Ba3Ni2Ga9 [Immm] | ML-DFT (r2SCAN) | absorption of a small sphere in water (700 to 1350 nm) 5.34 μm²/μm³
C2Ni2Ir [P4/mbm] | ML-DFT (r2SCAN) | absorption of a small sphere in water (700 to 1350 nm) 4.86 μm²/μm³
Ag₂Ga₃Sn [Cmcm, no. 63] | ML-DFT (r2SCAN) | absorption of a small sphere in water (700 to 1350 nm) 1.80 μm²/μm³
Sr₂ScIr₄Ge₃ [P4̄m2, no. 115] | ML-DFT (r2SCAN) | absorption of a small sphere in water (700 to 1350 nm) 6.18 μm²/μm³
NbPd5 [C2/m] | ML-DFT (r2SCAN) | absorption of a small sphere in water (700 to 1350 nm) 3.10 μm²/μm³
MgPtAgAu [R3m, no. 160] | ML-DFT (r2SCAN) | absorption of a small sphere in water (700 to 1350 nm) 4.09 μm²/μm³
BaSc₄In₅ [P4/mmm, no. 123] | ML-DFT (r2SCAN) | absorption of a small sphere in water (700 to 1350 nm) 5.19 μm²/μm³
Y₃RhMg₃Si₂ [P6̄2m, no. 189] | ML-DFT (r2SCAN) | absorption of a small sphere in water (700 to 1350 nm) 6.01 μm²/μm³
MgRhAl₁₁ [C2/m, no. 12] | ML-DFT (r2SCAN) | absorption of a small sphere in water (700 to 1350 nm) 1.87 μm²/μm³
Mg₁₆Al₇CuAu₄₈ [P4₂/mnm, no. 136] | ML-DFT (r2SCAN) | absorption of a small sphere in water (700 to 1350 nm) 2.35 μm²/μm³
La₁₄VIn [P4/mmm, no. 123] | ML-DFT (r2SCAN) | absorption of a small sphere in water (700 to 1350 nm) 3.17 μm²/μm³
Mg3InHo [Cmcm] | ML-DFT (r2SCAN) | absorption of a small sphere in water (700 to 1350 nm) 3.85 μm²/μm³